Q: What does ML-r2SCAN+rVV10 give for C2 Sc2 Se1 (Pnma)?
A: The bulk modulus is 109 GPa.